These calculated values have been blurred a little, so none is exact

formula; space group; case; functional; remark; result
InGaZnO4; P2/m; Li replacing a Zn atom next to Zn in place of one Ga atom, an ordered alloy; approximate HSE06; -; neutral-state association energy -0.09 eV
baddeleyite-type HfO2; -; Ti on the Hf sublattice paired with substitutional Ca on the Hf site at nearest-neighbour distance; approximate HSE06; "the host may rearrange around Ca_Hf–Ti_Hf(+2); the host may rearrange around Ca_Hf–Ti_Hf(+1)"; +2/+1 ionization level above the VBM 0.21 eV